Neural-network predictions for real and hypothetical materials

Crystal	Symmetry	Theory	Remark	Estimated onset above band gap [eV]
CdPrPSe	No. 156	ML-r²SCAN+rVV10 shifted to the HSE06 gap	4f levels left out	0.554
KNiAsO4	I-4	ML-r²SCAN shifted to the HSE06 gap	-	0.233
K2S3O14Te2	No. 2	ML-r²SCAN shifted to the HSE06 gap with spin–orbit coupling	-	0.047
AgTl2H4	No. 123	ML-r²SCAN+rVV10 shifted to the HSE06 gap	-	0.536
NaBa15Si9As21	No. 9	ML-r²SCAN+rVV10 shifted to the HSE06 gap	-	0.135
WTlKO4	No. 107	ML-r²SCAN shifted to the HSE06 gap with spin–orbit coupling	-	0.588
Ba3V4Se13	P1	ML-r²SCAN shifted to the HSE06 gap	-	0.099
ThRb2Br8	No. 12	ML-r²SCAN+rVV10 shifted to the HSE06 gap	-	0.128